Estimates, from a fitted model

# ML-estimated specific resistance [μΩ cm]; ML-estimated highest Raman-active frequency [cm⁻¹]
NaAl0.99Ga0.01Si: 1905 400
LaAl0.54Si1.46: 51 430
Na1.72Sc0.98Ga0.014Si0.28: 43.4 300
Yb3Co4Sn13: 61 220
Nd5Ru19Si6: 91 400
Cr3PC: 130 640
Os2Ni2N7: 144 870
Rh2Mn5Cu5: 28.2 270
CrTbB4: 84 840
Ti5Sn0.1Si0.9Te2: 187 400
La2Hf: 99 130
ZnTiGd: 120 210
Ni2K: 36.1 270
Rh2.3Pb0.7: 47.8 210
SeOs4Sb12: 202 230
Ni4FeY2Ge2: 135 280
Bi8Ir2Se (P4_2/mnm): 267 170
Nb3Sb4Pd4 (I-42m): 132 240
IrYbC2: 145 1100
Eu2Ga3Co: 122 220
Au3Al3Mn: 41.8 320
Ca7.55Fe6.45P7: 136 360
GaTiZr: 108 280
LuGeGa: 47.4 240